Calculated results with some random noise added

wurtzite AlN in P63mc, Hf on Al's site next to Hf on Al's site; approximate HSE06; (2+/+) level relative to the valence band maximum 3.54 eV
monoclinic ZrO2 in P21/c, Ca on Zr's site next to La on Zr's site; approximate HSE06 (remark: the host may rearrange around Ca_Zr–La_Zr(+2); the host may rearrange around Ca_Zr–La_Zr(0)); (2+/0) level relative to the valence band maximum 0.63 eV
HfZrO4 in Pc, Ti substituting for Hf (Ti_{Hf}), modeled as an ordered alloy; approximate HSE06 (remark: the host may rearrange around Ti_Hf(+2)); (2+/+) level relative to the valence band maximum 0.72 eV
theta-Al2O3 in C2/m, Si on Al's site next to Si on Al's site; approximate HSE06; (0/2−) level relative to the valence band maximum 6.7 eV